formula; functional; remark; result
SiGe(110) with a BaSnO3(110) overlayer; ML-r2SCAN+rVV10 with HSE06 band edges; -; valence band offset of BaSnO3 with respect to SiGe -3.12 eV
rhombohedral Al2O3(01-12) with a Ca3AsN(110) overlayer; ML-r2SCAN+rVV10 with HSE06 band edges; -; valence band offset of Ca3AsN with respect to Al2O3 4.53 eV
In2Ge2O7(010) with a CaS(100) overlayer; ML-r2SCAN+rVV10 with HSE06 band edges; -; valence band offset of CaS with respect to In2Ge2O7 2.23 eV
AlAs(110) with a Cs2Se3(010) overlayer; ML-r2SCAN+rVV10 with HSE06 band edges; -; valence band offset of Cs2Se3 with respect to AlAs 0.61 eV
Bi2TeO5(100) with an AlInN2(010) [wurtzite (10-10)] overlayer; ML-r2SCAN+rVV10 with HSE06 band edges; -; valence band offset of AlInN2 with respect to Bi2TeO5 0.36 eV
orthorhombic ZrS2(001) with a hexagonal BN(0001) overlayer; ML-r2SCAN+rVV10 with HSE06 band edges; -; valence band offset of BN with respect to ZrS2 0.22 eV
tetragonal BaTiO3(100) with a Sr3As4(010) overlayer; ML-r2SCAN+rVV10 with HSE06 band edges; -; valence band offset of Sr3As4 with respect to BaTiO3 3.06 eV
WSe2(0001) with a BaGeF6(10-10) overlayer; ML-r2SCAN+rVV10 with HSE06 band edges; -; valence band offset of BaGeF6 with respect to WSe2 -5.59 eV
WSe2(0001) with an orthorhombic BiVO4(010) overlayer; ML-r2SCAN+rVV10 with HSE06 band edges; -; valence band offset of BiVO4 with respect to WSe2 -2.80 eV
rhombohedral LaAlO3(10-14) with an OsAs2(010) overlayer; ML-r2SCAN+rVV10 with HSE06 band edges; -; valence band offset of OsAs2 with respect to LaAlO3 2.44 eV
AlP(100) with a Ca2PI(10-14) overlayer; ML-r2SCAN+rVV10 with HSE06 band edges; -; valence band offset of Ca2PI with respect to AlP 0.34 eV
MnO2(110) with a CaTiO3(100) overlayer; ML-r2SCAN+rVV10 with HSE06 band edges; -; valence band offset of CaTiO3 with respect to MnO2 -0.74 eV
In4Se3(010) with a TbNiSb(110) overlayer; ML-r2SCAN+rVV10 with HSE06 band edges; 4f levels left out; valence band offset of TbNiSb with respect to In4Se3 0.36 eV
Si3Ge(210) [diamond structure (310)] with a CuGaTe2(110) overlayer; ML-r2SCAN+rVV10 with HSE06 band edges; -; valence band offset of CuGaTe2 with respect to Si3Ge -0.14 eV
AlGa3N4(010) [wurtzite (11-20)] with a GeAsSe(001) overlayer; ML-r2SCAN+rVV10 with HSE06 band edges; -; valence band offset of GeAsSe with respect to AlGa3N4 -0.07 eV
F-43m GaP(110) on P-4m2 Si3Ge(210) [diamond structure (310)]; ML-r2SCAN+rVV10 with HSE06 band edges; -; valence band offset of GaP with respect to Si3Ge -0.63 eV